Machine-learning estimates, not calculations

- W$_2$C (101)/Tl (0001): estimated r²SCAN+rVV10 ideal work of separation 2.24 J m-2
- InP (100)/KErS$_2$ (10$\bar{1}$4): estimated r²SCAN+rVV10 ideal work of separation 0.79 J m-2